Please note that all values here are machine-learned estimates of the indicated method's results, not actual calculations or measurements. Some random noise has been added.

For the B_i defect located at the Si(111)/Ta5Si3 (relaxed from COD 1528331) boundary (remark: an idealized interface), the dopant segregation energy (positive if the dopant prefers the semiconductor interior to every interface site) at the ML-r2SCAN level of theory is -2.75 eV.
The ML-HSE06 data give the pair dissociation energy (energy needed to split the neutral pair into isolated neutral defects) for the 1NN complex of the Mn adatom with one Te atom in place of a host S atom in monolayer WS2 as 0.9 eV.
For a system consisting of germanium containing Ga at a site normally held by Ge and the Cr interstitial as nearest neighbours (remark: all defects neutral), the ML-HSE06 pairwise binding energy is about 1.03 eV.
The ML-r2SCAN+rVV10 data give the work of separation (relaxed separated slabs minus the joined interface, per unit area, with the impurity on its preferred side) for Cu(111) deposited over B impurities at 7.4e14 cm⁻² on MoSi-ended A15-type Mo3Si(001) (remark: this method has passed no lab check, and failed one on pairs that react) as 3.89 J/m².
The segregation energy (negative when the best interface site is more stable than a site inside the semiconductor) that ML-r2SCAN assigns to a single Zr interstitial at the interface of IrGa on Si(111) (remark: an idealized interface) is -2.62 eV.
At the ML-HSE06 level, the pairwise binding energy for a complex of the Co interstitial and a single La atom replacing Ge at nearest-neighbour separation in SiGe (remark: all defects neutral) is 2.5 eV.
[ML-HSE06] The neutral-pair binding energy (positive when the pair is more stable than its separate neutral parts) for the nearest-neighbour pair of substitutional As on the Ge site and substitutional Br in germanium is about 1.5 eV.
Using ML-HSE06, we find that the defect binding energy (pair and separate parts all uncharged, positive means bound) for a defect pair in litharge-type SnO with a single Cl interstitial next to the C interstitial is about 0.5 eV.
Property: relaxed work of adhesion; system: an interface holding 0.43 ML of O between Ni(001) and lithium niobate-type LiTaO3(11-20) (remark: not checked against measurements); ML-r2SCAN value: about 0.7 J/m2.
For the Au(111)/Pt-ended PtCoO2(0001) (delafossite structure) interface after the addition of Si at 0.86 monolayer coverage (remark: this method has passed no lab check, and failed one on pairs that react), the interfacial work of separation at the ML-r2SCAN+rVV10 level of theory is about 2.2 J/m².
For a single C atom replacing Si at the Cu/Si(110) interface (remark: an idealized interface), the bulk-to-interface transfer energy (dopant energy at the best interface site minus that in the semiconductor) expected from ML-r2SCAN is -0.5 eV.
ML-HSE06 binding energy (neutral pair relative to its separate neutral parts, positive if bound) for Mn substituting for Zn as a nearest neighbour of substitutional Co on the Zn site in ZnTe (F-43m): 1.25 eV.
For the Pt2Ge/Si(111) interface with O at an interstitial site (remark: an idealized interface), we find the ML-r2SCAN interfacial segregation energy to be -0.8 eV.
We report the ML-HSE06 binding energy (energy released when two neutral defects form a neutral pair) for an extra Co atom between lattice sites adjacent to the Si_O substitutional defect in ZnO (P63mc) as 3.29 eV.
This section concerns a vacancy whose nearest neighbours include three S and one In in Si, whose total binding energy (energy released on assembling the neutral cluster from isolated neutral defects) in ML-HSE06 is 9.39 eV.
